Q: What does ML-r²SCAN give for NbBi2Mo2 (No. 12)?
A: The reflectivity at 650 nm is 53.9 %.

Q: What does ML-r2SCAN+rVV10 give for CoPtSb6 (C2/m)?
A: The transport spin polarisation is 41 %.